Properties predicted by machine learning for materials that may not exist (not first-principles results)

ML-r2SCAN+rVV10 gives glassy Si₀.₆₉Sr₀.₃₁O₀.₈₁N₀.₅₈₇ (remark: a learned potential made the glass) a formation energy per atom (E_form) of -2.29 eV/atom.

ML-r²SCAN predicts that Sr₂CaO₃ in Cmcm, #63 has a ΔE_f of -2.95 eV/atom.

ML-r2SCAN+rVV10 with HSE06 band edges predicts that Mo(110) on SiC(110) (zinc blende structure) has a Φ_Bn of 0.55 eV.

ML-r²SCAN gives melt-quenched amorphous Co₆₃Ga₁₅B₂₂ (remark: a learned potential made the glass) a formation energy per atom (E_form) of -0.01 eV/atom.

ML-r2SCAN with HSE06 band edges gives a F dopant on an O site in SrPbHf₂O₆ in Imm2, #44 (remark: further charges may be stable) a (+/0) thermodynamic transition level above the valence band edge of 4.23 eV.

ML-r²SCAN gives a neutral missing Li atom in BaLi₄S₄ in I4/m, #87 (Li-rich conditions) a formation energy of 3.31 eV.

ML-r²SCAN gives the (101̄0) facet of CuGa₂Si₂N₅ in P6̄m2, #187 a surface energy of 1.84 J/m².

ML-r²SCAN predicts that NbPd3 on Ge(110) has an interfacial energy γ of 0.31 J/m².

ML-r²SCAN gives SrSc₃MnSiO₉ in Pm3̄m, #221 an electronic part of the relative permittivity at the r²SCAN level of 4.89.

ML-r²SCAN gives Ba₂ZnAl in Amm2, #38 a ΔE_f of -0.18 eV/atom.

ML-r2SCAN+rVV10 predicts that the CdBi₂S₄ homobilayer (remark: this method failed a lab check) has a work of separation of 0.409 J/m².

ML-r²SCAN predicts that BaGa₂TiO₆ in P1̄, #2 has a ΔE_f of -2.71 eV/atom.